Neural-network predictions for known or invented materials.

ML-r²SCAN shifted to the HSE06 gap predicts that AlMg2F7 (space group P2_1/c) has a predicted excess of the optical onset over the energy gap of 0.188 eV. ML-r²SCAN shifted to the HSE06 gap predicts that Na2Er2B2WO10 (space group P-1) (remark: 4f levels left out) has a predicted excess of the optical onset over the energy gap of 0.136 eV. ML-r²SCAN shifted to the HSE06 gap with spin–orbit coupling predicts that Bi3Al2Cs3 (space group Cmcm) has a predicted excess of the optical onset over the energy gap of 0.143 eV. ML-r²SCAN shifted to the HSE06 gap with spin–orbit coupling predicts that Tl7Na7Rb7K2AsP7 (space group P2) has a predicted excess of the optical onset over the energy gap of 0.161 eV. ML-r²SCAN shifted to the HSE06 gap gives VSr3AgO6 (space group R-3c) a predicted excess of the optical onset over the energy gap of 0.104 eV. ML-r²SCAN+rVV10 shifted to the HSE06 gap gives Rb3AsSe16 (space group Fd-3) a predicted excess of the optical onset over the energy gap of 0.092 eV. ML-r²SCAN+rVV10 shifted to the HSE06 gap gives C2B9ClFeN3O3S (space group P-1) a predicted excess of the optical onset over the energy gap of 0.154 eV. ML-r²SCAN+U shifted to the HSE06 gap predicts that Co2CeCs2O6 (space group R-3m) has a predicted excess of the optical onset over the energy gap of 0.151 eV. ML-r²SCAN shifted to the HSE06 gap predicts that HgKRbO2 (space group I4mm) has a predicted excess of the optical onset over the energy gap of 0.630 eV. ML-r²SCAN+U shifted to the HSE06 gap gives CaAlCsF6 (space group P1) a predicted excess of the optical onset over the energy gap of 0.298 eV. ML-r²SCAN+rVV10 shifted to the HSE06 gap predicts that SrCaMgZn3Se8 (space group P2/m) has a predicted excess of the optical onset over the energy gap of 0.425 eV. ML-r²SCAN+rVV10 shifted to the HSE06 gap predicts that Ba2PuBr6 (space group C2/m) has a predicted excess of the optical onset over the energy gap of 0.078 eV. ML-r²SCAN shifted to the HSE06 gap predicts that Li3OBr (space group Pm-3m) has a predicted excess of the optical onset over the energy gap of 0.100 eV. ML-r²SCAN shifted to the HSE06 gap predicts that AmCsHBrO2 (space group P2_1/m) has a predicted excess of the optical onset over the energy gap of 0.056 eV. ML-r²SCAN shifted to the HSE06 gap gives Nd4Ti2SO13 (space group P63/m) (remark: 4f levels left out) a predicted excess of the optical onset over the energy gap of 0.134 eV. ML-r²SCAN+rVV10 shifted to the HSE06 gap predicts that AgLa5S8 (space group I-4) has a predicted excess of the optical onset over the energy gap of 0.399 eV. ML-r²SCAN+rVV10 shifted to the HSE06 gap gives C4H4O4Sn (space group P21/c) a predicted excess of the optical onset over the energy gap of 0.091 eV. ML-r²SCAN shifted to the HSE06 gap with spin–orbit coupling predicts that V2BiRb3O8 (space group P-3m1) has a predicted excess of the optical onset over the energy gap of 0.036 eV. ML-r²SCAN+rVV10 shifted to the HSE06 gap predicts that FrCs2K3Si3Se6S3 (space group C2/m) has a predicted excess of the optical onset over the energy gap of 0.405 eV. ML-r²SCAN shifted to the HSE06 gap predicts that V2Sr2O7 (space group Cmc2_1) has a predicted excess of the optical onset over the energy gap of 0.255 eV. ML-r²SCAN shifted to the HSE06 gap predicts that Li3Al4(PO4)2F9 (space group Pca21) has a predicted excess of the optical onset over the energy gap of 1.064 eV. ML-r²SCAN shifted to the HSE06 gap with spin–orbit coupling gives LaKSeS (space group R-3m) a predicted excess of the optical onset over the energy gap of 0.315 eV. ML-r²SCAN+U shifted to the HSE06 gap gives Ta2MoBa3O9 (space group C2/m) a predicted excess of the optical onset over the energy gap of 0.928 eV. ML-r²SCAN shifted to the HSE06 gap gives Li2MnSiTe4 (space group P31) a predicted excess of the optical onset over the energy gap of 0.201 eV. ML-r²SCAN+rVV10 shifted to the HSE06 gap gives Rb4GeS4 (space group P42/nmc) a predicted excess of the optical onset over the energy gap of 0.255 eV. ML-r²SCAN+rVV10 shifted to the HSE06 gap gives BaSiSe3 (space group C2/m) a predicted excess of the optical onset over the energy gap of 0.363 eV. ML-r²SCAN shifted to the HSE06 gap gives TlMg15ScSi7O32 (space group Cm) a predicted excess of the optical onset over the energy gap of 0.200 eV. ML-r²SCAN shifted to the HSE06 gap gives Sc2CHF (space group R-3m) a predicted excess of the optical onset over the energy gap of 0.639 eV. ML-r²SCAN+U shifted to the HSE06 gap gives W2MnCaO8 (space group I-4m2) a predicted excess of the optical onset over the energy gap of 0.350 eV. ML-r²SCAN+U shifted to the HSE06 gap predicts that NiTmO3 (space group P2_1/c) (remark: 4f levels left out) has a predicted excess of the optical onset over the energy gap of 0.203 eV. ML-r²SCAN+U shifted to the HSE06 gap gives VPr2InO6 (space group C2/c) (remark: 4f levels left out) a predicted excess of the optical onset over the energy gap of 0.227 eV. ML-r²SCAN shifted to the HSE06 gap gives Zn4Y2O7 (space group P63/mmc) a predicted excess of the optical onset over the energy gap of 0.052 eV.